- junction between InAs and Sn0.125Ge0.875 on a (001) In0.75Al0.25P substrate: ML-HSE06+SOC estimated Eg(InAs) 0.334 eV
- Zn3GaSb3 (Pnma): ML-r2SCAN meta-GGA phonon contribution to the Helmholtz free energy (T = 200 K) -14.5 meV/atom
- CrZn2GeO6 (P-62m, hexagonal): ML-r2SCAN+U energy separation to the next valence band of the same spin 0.010 eV
- Cd2CO4 (P21/c), (010) surface: ML-r2SCAN meta-GGA energy of occupied surface states above the valence band maximum 0.66 eV